Estimated by a model fitted to DFT

wurtzite GaN (P63mc), Cl on N's site next to interstitial N
functional: ML-HSE06
remark: shallow levels aren't counted
location of ε(+3/+1) above the valence band edge: 0.26 eV

ferroelectric orthorhombic HfO2, Na_Hf-Ta_Hf complex
functional: ML-predicted HSE06
remark: shallow levels aren't counted
ε(-6/-8) above the valence band maximum: 5.91 eV

hexagonal La2O3, substitutional N on the O sublattice paired with N replacing an O atom
functional: ML-estimated HSE06
remark: shallow levels aren't counted
location of ε(+1/-2) above the valence band edge: 2.76 eV

baddeleyite (ZrO2), one Nb atom in place of a host Zr atom and P on the O sublattice side by side
functional: estimated HSE06
remark: shallow levels aren't counted
(0/-1) level measured from the valence band maximum: 4.13 eV

wurtzite AlN, complex of a Hf atom occupying an Al site and a K atom at an interstitial site
functional: ML-estimated HSE06
remark: shallow levels aren't counted
0/-1 level, VBM-referenced: 5.33 eV

bixbyite In2O3, vacancy of O next to interstitial C
functional: ML-predicted HSE06
remark: shallow levels aren't counted
+4/+2 level relative to the VBM: 1.46 eV

HfSiO4 (I41/amd), iron atom occupying a silicon site next to lanthanum at a silicon site
functional: surrogate HSE06
remark: shallow levels aren't counted
transition level for +2/+1 relative to the VBM: 0.66 eV

β-Si3N4, Si substituting for N immediately neighbouring Sc occupying one Si site
functional: ML-estimated HSE06
remark: shallow levels aren't counted
ε(+3/+2) − E_V: 1.33 eV

β-Ga2O3 (C2/m), Cd replacing a Ga atom next to a Ga atom at an interstitial site
functional: ML-estimated HSE06
remark: shallow levels aren't counted
location of ε(+2/0) above the valence band edge: 4.1 eV

4H-SiC, vacancy on the Si site beside a Pd_Si substitution
functional: ML-estimated HSE06
remark: shallow levels aren't counted
thermodynamic charge transition level (+1/0) from the valence band: 0.34 eV

cubic diamond (C), B on C's site next to Si on C's site
functional: estimated HSE06
remark: shallow levels aren't counted
transition level above valence band (+1/0): 0.29 eV

HfZrO4 (Pc), Ga atom occupying a Hf site next to interstitial H, an ordered alloy
functional: estimated HSE06
remark: shallow levels aren't counted
E(0/-2) − E_VBM: 4.23 eV